A fitted model's guesses for real and hypothetical materials

Compound	Space group	Case	Method	Remark	Result
HfNa$_{4}$Se$_{4}$	No. 137	one hafnium and one sodium atom with their lattice sites swapped, charge: 0	ML-r2SCAN+rVV10	-	energy to exchange two nearby atoms 2.30 eV
Y$_{3}$LaTe$_{6}$(101) surface	No. 11	-	ML-r2SCAN+rVV10	-	surface energy 0.62 J/m²
AlFe$_{4}$VSi$_{2}$	No. 166	-	ML-DFT-r2SCAN	-	static permittivity 57.8
Ca8Sn2SbTe10Se2	R-3m	-	ML-DFT-r2SCAN	without LO-TO splitting	top optical phonon 217 cm⁻¹
Sn$_{2}$MgCdCu$_{4}$S$_{8}$	No. 111	interstitial copper diffusion, ion charge: 1, path: the easiest	ML-r2SCAN on a learned potential's paths	-	migration barrier 0.17 eV
Ba2AlWO6	I4/mmm	at 300 K	ML-r2SCAN+U	-	isotopically pure lattice thermal conductivity 8.1 W/(m K)
Ta$_{3}$Ca/a-ZrO$_{2}$ interface	-	-	ML-DFT-r2SCAN	a learned potential made the glass; this method failed a lab check	effective work function 3.55 eV
In$_{2}$BaSe$_{4}$	No. 66	neutral selenium vacancy (VSe), Se-rich conditions	ML-r2SCAN+rVV10	-	defect formation energy 2.47 eV